A fitted model's guesses for materials that may not exist (not simulated directly)

ML-hybrid DFT (HSE06) predicts that orthorhombic Ba2ScInTe5 in Cmc21 has a reflectance below the gap of 0.22.
ML-DFT (r2SCAN) predicts that monoclinic Y2HgS4 in C2/m has a vibrational free energy (298 K) of -21 meV/atom.
ML-r²SCAN with spin–orbit coupling gives MgZr2SnSe6 in R3 a r2SCAN gap with the coupling of 0.8 eV.
ML-r²SCAN+rVV10 gives monoclinic Rb7SbTe2 in P2/m a cohesive energy of 2.2 eV/atom.
ML-DFT (r2SCAN) predicts that triclinic Bi3AuO6 in P-1 has an elastic constant (C11) of 118 GPa.
ML-hybrid DFT (HSE06) gives an antimony-site vacancy (VSb) in chalcopyrite MgSnSb2 (remark: further charges may be stable) a transition level below conduction band (0/-1) of 0.6 eV.
ML-DFT (r2SCAN) predicts that tetragonal Y2FeNi2 in P4/mbm has a volume of 18 Å³/atom.
ML-r²SCAN+rVV10 with HSE06 band edges gives the rhombohedral MgCN2 (01-12)/cubic SrTiO3 (110) heterointerface a conduction offset (film less substrate) of 2.7 eV.
ML-DFT (r2SCAN) predicts that tetragonal Sr5Zn4Al in P4/mmm has an interband ε2 (1.5 eV) of 11.
ML-r²SCAN and r²SCAN+rVV10 gives orthorhombic K7Rb7Se8 in Pnma a reflectance below the gap of 0.09.
ML-r²SCAN with spin–orbit coupling predicts that monoclinic Eu4B4O11F2 in C2/c has a conduction spin splitting of 0 meV.
ML-hybrid DFT (HSE06) gives monoclinic C2H4N8O2Zn in C2/c a refractive index of 1.65.